Machine-learning estimates, not calculations

silicon, nearest-neighbour pair of Bi occupying one Si site and interstitial Li by estimated HSE06 (remark: shallow levels aren't counted) -> +1/0 level below the conduction band minimum 0.2 eV
diamond, K occupying one C site and O on the C sublattice side by side by ML-HSE06 (remark: shallow levels aren't counted) -> E_C − ε(-1/-2) 2 eV
monoclinic HfO2 [P21/c], nearest-neighbour configuration of a single Cr interstitial and Lu substituting for Hf by estimated HSE06 (remark: shallow levels aren't counted) -> transition level below conduction band (+3/+2) 4.37 eV